crystal  space group  functional  remark  highest phonon wavenumber at q = 0 (without LO–TO splitting) [cm⁻¹]
ScBiF6  R-3  ML-DFT-r2SCAN  without LO-TO splitting  574
MgAl2SiN4  Cm  ML-DFT-r2SCAN  without LO-TO splitting  867
LiAlAs2  P-42_1m  ML-r2SCANh  without LO-TO splitting  400
K2Rb3Na3Li2F20  P-1  ML-DFT-r2SCAN  without LO-TO splitting  639
Zr2SnMo6Pb3O24  P-1  ML-r2SCANh  without LO-TO splitting  918
SnTa2O6  R3m  ML-DFT-r2SCAN  without LO-TO splitting  961
Hf3Sc3Mn3V4Cu11O30  P6_322  ML-r2SCAN+U  without LO-TO splitting  801
YInTe3  Ama2  ML-r2SCAN+rVV10  without LO-TO splitting  195
KH39C19N4Cl4O9  P-1  ML-r2SCAN+rVV10  without LO-TO splitting  3611
CrO(PO4)  P4_2/mbc  ML-r2SCAN+U  without LO-TO splitting  1184
Ba4ZnCuSb4  Cmc21  ML-r2SCAN+rVV10  without LO-TO splitting  184
Ba2GaWO6  P1  ML-r2SCAN+U  without LO-TO splitting  808
ZnAl2GeN4  I-42m  ML-HSEsol  without LO-TO splitting  780
CsAgTe3  C2/c  ML-r2SCAN+rVV10  without LO-TO splitting  165
MnScO3  Cc  ML-DFT-HSE06  without LO-TO splitting  701
TiNI  Pmmn  ML-r2SCAN+rVV10  without LO-TO splitting  623
Li2Ho2B2TeO10  P2_1/c  ML-DFT-r2SCAN  without LO-TO splitting  1383
AlCu3Co4O12  Im-3  ML-r2SCAN+U  without LO-TO splitting  710
Gd15LuBi16O48  R3  ML-DFT-r2SCAN  without LO-TO splitting  640
LiFe2O4H  R-3m  ML-DFT-r2SCAN  without LO-TO splitting  2539
TmYO3  C2  ML-DFT-r2SCAN  without LO-TO splitting  594
PdHf2O6  Cmce  ML-DFT-r2SCAN  without LO-TO splitting  772
BiO  C2/c  ML-r2SCANh  without LO-TO splitting  525
SrMn2F6  Pbcn  ML-r2SCAN+U  without LO-TO splitting  462